Surrogate-model predictions.

According to ML-r2SCAN+rVV10, PdZrS₂ in P3m1, #156 has an incompressibility of 108 GPa.
At the ML-r2SCAN+rVV10 level, amorphous Pd83Si17 oxynitride with 17% N (remark: a learned potential made the glass) shows a formation energy relative to the pure elements of -1.12 eV per atom.